Estimated by a model fitted to DFT

P21/c Co2Al9(001) on Fm-3m NdTe(100) was studied in ML-estimated r2SCAN+rVV10, where its W$_{sep}$ equals 1.7 J/m^2.
Pt$_{2}$Si(100) (I4/mmm)/NdS$_{2}$(100) (P2$_{1}$/c) was studied in ML-estimated r2SCAN+rVV10 (remark: this method failed a lab check: work of separation), where its W$_{sep}$ equals 1.3 J/m^2.
Within ML-estimated r2SCAN+rVV10, I4/mmm In(001) on P21/c MoO2(100) is found to have a W$_{sep}$ of 0.9 J/m^2.
Within ML-estimated r2SCAN+rVV10, Co$_{2}$FeAl(100) (Fm$\bar{3}$m)/ScPO$_{4}$(110) (I4$_{1}$/amd) (remark: this method failed a lab check: work of separation) is found to have a W$_{sep}$ of 1.1 J/m^2.